Read every value below as a machine-learned estimate of what the stated method would give, not as a calculation or measurement. Some random noise has been added.

At the surrogate hybrid DFT (HSE06) level, the binding energy Eb for neutral pair from neutral constituents (energy cost of separating the pair) for boron incorporated on the hafnium sublattice adjacent to a silver interstitial in zircon-type hafnium silicate is 7.81 eV.
When vanadium on Al's site next to interstitial Cu in α-Al2O3 (R-3c) is treated with surrogate hybrid DFT (HSE06), the pairing energy for neutral pair from neutral constituents (> 0 is attractive) is 1.25 eV.
Surrogate hybrid DFT (HSE06) predicts the binding energy Eb (positive if bound) for neutral defects for interstitial Mn next to interstitial Sc in 3C-SiC (F-43m) to be 2.6 eV.
If surrogate hybrid DFT (HSE06) is used for silicon substituting for oxygen next to lithium at an interstitial site in cubic Y$_{2}$O$_{3}$ (Ia$\bar{3}$), the resulting binding energy (> 0 is attractive) for neutral defects is 2.9 eV.
